Learned estimates of DFT results (not first-principles results).

1. AuAc2Sc [P4mm, #99]: ML-r²SCAN λ × ρ0 19.9 ×10⁻¹⁶ Ω m²